Learned estimates of DFT results for real and hypothetical materials (not first-principles results)

formula & symmetry & method & ΔE_CO* (BEEF-vdW) [eV] \\
\hline
(51$\bar{1}$)-oriented NiFe$_2$Si$_2$ surface & C2/m & ML-BEEF-vdW, on RPBE's structures & -1.58 \\